Hf2FeSn2O7 (space group P-42_1m) | ML-r²SCAN+U (remark: without LO-TO splitting) | highest Γ-point phonon frequency 742 1/cm
film of TiN(001) on V-terminated VB2(0001) | ML-r²SCAN+rVV10 (remark: this method failed a lab check) | reversible work per unit area to separate the interface into two free surfaces 3.24 J m-2
In0.5Ga0.5As0.9375P0.0625–In0.875Ga0.125As0.3125P0.6875 heterointerface (substrate: InAs(001)) | ML-HSE06 + SOC (remark: this method failed a lab check) | valence band discontinuity ΔEv (positive if higher in In0.5Ga0.5As0.9375P0.0625) 0.25 eV
barium germanate (BaGeO3) (space group C2/c), Sb at the Ge position (Sb_Ge) | ML-HSE06 (remark: further charges may be stable) | donor level (+/0) above Ev 3.12 eV
ML SnSe2 contacted by Au(110) | ML-r²SCAN+rVV10 with HSE06 band edges (remark: this method failed a lab check) | barrier height ΦBn 0.03 eV
SrSc2Zn9 (space group I4/mmm) | ML-r²SCAN | Drude plasma frequency 4.01 eV
Nb2O5(100)/ZnAl2S4(100) heterointerface | ML-r²SCAN+rVV10 with HSE06 band edges | valence band discontinuity ΔEv (positive if higher in Nb2O5) -1.87 eV
film of Ru(0001) on YTaO4(−111) | ML-r²SCAN+rVV10 (remark: this method failed a lab check) | reversible work per unit area to separate the interface into two free surfaces 1.34 J m-2